Formula & Space group & Method & ΔE_F* (HSE06) [eV] \\
\hline
BaLa$_2$O$_4$ (001) & Cmcm & an ML model of the study of adsorption in HSE06 (starting from r²SCAN's structures) & 0.2 \\